formula; space group; case; functional; migration barrier [eV]
CsGdZnSe3; Cmcm; Cs migration by the vacancy mechanism, charge: 2, path: the easiest; ML-r2SCAN on a learned potential's paths; 0.91
orthorhombic Y11FeAl20O48; F222; interstitial Al diffusion, ion charge: 2, path: the easiest; ML-HSE06 on a learned potential's paths; 1.70
Ru5RhTe12; C2/m; Te migration by the vacancy mechanism, path: the easiest; ML-r2SCAN+rVV10 on a learned potential's paths; 1.73
cubic NiSnSe; P213; vacancy-mediated Se self-diffusion, path: the easiest; ML-r2SCAN+rVV10 on a learned potential's paths; 2.02
monoclinic Ni4TaNb3Sb4O24; P2; vacancy-mediated Ni self-diffusion, ion charge: 2, path: the easiest; ML-HSE06 on a learned potential's paths; 2.20
rhombohedral Li8TaAs7O24; R3; vacancy-mediated Li self-diffusion, ion charge: 1, path: the easiest; ML-r2SCAN on a learned potential's paths; 0.98
monoclinic SrLa2B10O19; C2; vacancy-mediated Sr self-diffusion, ion charge: 2, path: the easiest; ML-r2SCAN on a learned potential's paths; 3.47
triclinic La4Si3O12; P-1; vacancy-mediated La self-diffusion, ion charge: 3, path: the easiest; ML-r2SCAN on a learned potential's paths; 2.35
orthorhombic SrNb2O6; C222; vacancy-mediated Sr self-diffusion, ion charge: 2, path: the easiest; ML-HSE06 on a learned potential's paths; 2.53
trigonal V4C3S2; P-3m1; vacancy-mediated vanadium self-diffusion, path: the easiest; ML-r2SCAN+rVV10 on a learned potential's paths; 2.36
monoclinic GaTaO4; C2/m; vacancy-mediated Ga self-diffusion, ion charge: 3, path: the easiest; ML-r2SCAN on a learned potential's paths; 1.57
tetragonal MgGa2SnN4; I-42m; interstitial N diffusion, path: the easiest; ML-r2SCAN+rVV10 on a learned potential's paths; 1.71
tetragonal CoAs; I41md; interstitial As diffusion, path: the easiest; ML-r2SCAN on a learned potential's paths; 0.41
triclinic Mg4Ga2Ge3O13; P1; vacancy-mediated O self-diffusion, ion charge: -2, path: the easiest; ML-HSE06 on a learned potential's paths; 1.14
tetragonal Ba2Ca2Sb2O; I4/mmm; vacancy-mediated Ba self-diffusion, ion charge: 2, path: the easiest; ML-HSE06 on a learned potential's paths; 1.19
cubic ScP; F-43m; interstitial Sc diffusion, ion charge: 3, path: the easiest; ML-r2SCAN+rVV10 on a learned potential's paths; 1.04
rhombohedral LaSmAsS; R3m; interstitial S diffusion, path: the easiest; ML-r2SCAN+rVV10 on a learned potential's paths; 1.18
triclinic C13H10O4; P-1; vacancy-mediated C self-diffusion, ion charge: 2, path: the easiest; ML-HSE06 on a learned potential's paths; 0.95
monoclinic RbBe2(AlO3)F2; C2; vacancy-mediated Rb self-diffusion, ion charge: 1, path: the easiest; ML-r2SCAN on a learned potential's paths; 0.96
rhombohedral ScTi2Se3; R-3; vacancy-mediated Se self-diffusion, path: the easiest; ML-r2SCAN on a learned potential's paths; 1.78
AlSi2Te6; C2/c; Te migration by the vacancy mechanism, path: the easiest; ML-r2SCAN+rVV10 on a learned potential's paths; 0.84
cubic ordered SrTe0.75Se0.25; P-43m; interstitial Sr diffusion, ion charge: 2, path: the easiest; ML-HSE06 on a learned potential's paths; 0.71
cubic Cu3Al; Pm-3m; interstitial Cu diffusion, path: the easiest; ML-r2SCAN on a learned potential's paths; 0.08
orthorhombic Ba6Hf5TiO18; Cmmm; vacancy-mediated Ti self-diffusion, ion charge: 2, path: the easiest; ML-HSE06 on a learned potential's paths; 3.49
triclinic Mn13Ge2; P-1; interstitial Ge diffusion, path: the easiest; ML-r2SCAN on a learned potential's paths; 0.64
triclinic HfCdS3; P-1; vacancy-mediated S self-diffusion, ion charge: -2, path: the easiest; ML-HSE06 on a learned potential's paths; 1.21
rhombohedral ScNbC2; R-3m; vacancy-mediated Nb self-diffusion, path: the easiest; ML-r2SCAN on a learned potential's paths; 3.69
rhombohedral YMg3AsP2; R-3m; vacancy-mediated P self-diffusion, path: the easiest; ML-r2SCAN on a learned potential's paths; 1.88
hexagonal MoN; P-6m2; vacancy-mediated N self-diffusion, path: the easiest; ML-r2SCAN on a learned potential's paths; 1.59
Sc3Ru2Zn; P4/mmm; Sc migration by the interstitial mechanism, path: the easiest; ML-r2SCAN on a learned potential's paths; 0.37
ScV3O9; P21/m; Sc migration by the interstitial mechanism, charge: 3, path: the easiest; ML-HSE06 on a learned potential's paths; 1.77
orthorhombic Y4Ga2O9; Pbcn; vacancy-mediated O self-diffusion, ion charge: -2, path: the easiest; ML-r2SCAN on a learned potential's paths; 0.67